Output of a DFT surrogate for possibly hypothetical materials

melt-quenched amorphous In0.44Sn0.26Sr0.25Al0.05O1.505 by ML-r2SCAN+rVV10 (remark: a learned potential made the glass) → density 6.0 g/cm^3